ML-DFT (r2SCAN) gives Er2H (space group C2/m) a √⟨v_F²⟩ of 2.71 ×10⁵ m/s.
ML-DFT (r2SCAN) gives Mg$_{2}$GaCr$_{3}$S$_{8}$ (space group R-3m) (at 300 K) an isochoric heat capacity Cv of 1.92 MJ/(m³ K).
ML-DFT (r2SCAN) gives Ag$_{2}$ZrF$_{6}$ (space group P-62m) an absolute value of the hydrostatic piezoelectric charge coefficient of 0.00 pC/N.
ML-DFT (r2SCAN) gives Th$_{2}$Cu$_{2}$Ge (space group P4/mbm) a magnetic moment per atom of 0.000 μB per atom.
ML-DFT (r2SCAN) predicts that Ca2OBr2 (space group Ibam) has a cell volume per atom of 24.0 Å3/atom.
ML-DFT (r2SCAN) gives Gd$_{6}$Mg$_{3}$Zn$_{4}$InPt$_{8}$ (space group I4/mmm) a L* value of 79.0.
ML-r²SCAN+rVV10 predicts that Ga$_{8}$P$_{3}$ (space group C2/m) has a ρλ along the worst axis of 41.6 ×10⁻¹⁶ Ω m².
ML-DFT (r2SCAN) gives Ti$_{2}$Ni$_{5}$Ag$_{4}$Pd$_{5}$ (space group Pmmm) a √⟨v_F²⟩ of 3.27 ×10⁵ m/s.